Estimated by a model fitted to DFT

Q: What does surrogate r2SCAN+rVV10 give for cubic Cu₃NbSe₄(100) covered by rock-salt LiF(100)?
A: The work of separation is 0.44 J/m².

Q: What does surrogate r2SCAN+rVV10 give for P-3m1 Zr5Te6(11-20) on Pm-3n V3Sb(110)?
A: The work of separation is 3.27 J/m².